C10H10CuBr6O6 (P-1, #2) was studied in ML-r²SCAN+rVV10 (remark: without LO-TO splitting), where its ω_max(Γ) equals 3335 cm^-1.
Within ML-r2SCAN, LaNi2B2 (I4/mmm, #139) (remark: without LO-TO splitting) is found to have an ω_max(Γ) of 619 cm^-1.